Estimates for ideal, clean interfaces

surrogate r2SCAN+rVV10 gives a TaIr₃(100)/BiSe₂(100) junction (remark: this method failed a lab check: work of separation) a work of separation per unit area of 3.21 J m-2. surrogate r2SCAN+rVV10 gives a MgH₂(100)/GdAlO₃(001) junction a work of separation per unit area of 1.94 J m-2. surrogate r2SCAN+rVV10 predicts that I4/mmm Pa(110) on P63/mmc Ru(0001) has a work of separation per unit area of 5.29 J m-2. surrogate r2SCAN+rVV10 predicts that the Mo(110)/KBr(110) interface (remark: this method failed a lab check: a work of adhesion's change between two substrates) has an interface separation energy of 0.6 J m-2. surrogate r2SCAN+rVV10 gives a V₃Si(110)/K(110) junction a work of separation per unit area of 1.17 J m-2. surrogate r2SCAN+rVV10 predicts that a Bi₂Te₂S(0001)/CdSnAs₂(110) junction has a work of separation per unit area of 0.24 J m-2. surrogate r2SCAN+rVV10 predicts that P-6m2 MoP(10-11) on P6/mmm YbSi2(11-20) has a work of separation per unit area of 2.73 J m-2. surrogate r2SCAN+rVV10 gives I41/a ZrGeO4(103) on Pnnm RuAs2(010) a work of separation per unit area of 0.87 J m-2. surrogate r2SCAN+rVV10 predicts that a Li₂S(110)/Bi₂In₄S₉(100) junction has a work of separation per unit area of 0.55 J m-2. surrogate r2SCAN+rVV10 gives Pnnm OsP2(101) on Fm-3m SnF3(100) a work of separation per unit area of 0.72 J m-2. surrogate r2SCAN+rVV10 gives the Nb(110)/LiGaO₂(010) interface (remark: this method failed a lab check: a work of adhesion's change between two substrates) an interface separation energy of 2.47 J m-2. surrogate r2SCAN+rVV10 predicts that P63mc KSnAs(10-10) on P4/nmm PrOBr(001) has a work of separation per unit area of 0.29 J m-2. surrogate r2SCAN+rVV10 gives a NiB(111)/Al(100) junction a work of separation per unit area of 2.68 J m-2. surrogate r2SCAN+rVV10 gives a Pr₂O₂Te(101)/ScVO₄(100) junction a work of separation per unit area of 0.77 J m-2. surrogate r2SCAN+rVV10 gives I4/mcm Co2B(101) on R-3m PtTe(0001) a work of separation per unit area of 1.69 J m-2. surrogate r2SCAN+rVV10 gives a Cu₃Sn(001)/ZrIr₃(100) junction a work of separation per unit area of 3.89 J m-2. surrogate r2SCAN+rVV10 gives I41/amd Sn(100) on F-43m AlAs(110) (remark: this method failed a lab check: work of separation) a work of separation per unit area of 0.74 J m-2. surrogate r2SCAN+rVV10 predicts that a LaNi₂(110)/TiAl(101) junction has a work of separation per unit area of 3.15 J m-2. surrogate r2SCAN+rVV10 predicts that a TlCl(100)/SrTiO₃(100) junction has a work of separation per unit area of 0.57 J m-2. surrogate r2SCAN+rVV10 predicts that an Au(100)/NbSe₂(0001) junction has a work of separation per unit area of 1.25 J m-2. surrogate r2SCAN+rVV10 gives a ZrB₁₂(110)/ZrGe(010) junction a work of separation per unit area of 3.22 J m-2. surrogate r2SCAN+rVV10 predicts that a V₂GaC(0001)/Mo(110) junction has a work of separation per unit area of 5.83 J m-2. surrogate r2SCAN+rVV10 predicts that Fd-3m YNi2(100) on Cmc21 Si2N2O(110) (remark: this method failed a lab check: work of separation) has a work of separation per unit area of 3.69 J m-2. surrogate r2SCAN+rVV10 predicts that a TaMoN(001)/Hf₅Te₄(110) junction has a work of separation per unit area of 1.18 J m-2.